# Neural-network predictions for real and hypothetical materials

Calculations on Li4P2O7 (C2/c) with ML-r²SCAN yield a total (electronic + ionic) dielectric constant of 5.14. With ML-r²SCAN+rVV10, we obtain for Ir(001) on Al-ended Ta2AlC(0001) (211 MAX structure) (remark: this method failed a lab check) a work of separation W_sep of 5.64 J/m2. Calculations on a S-on-Mg antisite (S_{Mg}) in ordered MgS0.25Se0.75 (R3m) with ML-DD-RSH-CAM (remark: further charges may be stable) yield a trap level E_t − E_v (+/0) of 1.41 eV. Calculations on Pm-3m ErMg(110) on I41/amd Mg2NF(101) with ML-r²SCAN+rVV10 with HSE06 band edges (remark: this method failed a lab check; 4f levels left out) yield a φ_Bn of 1.09 eV.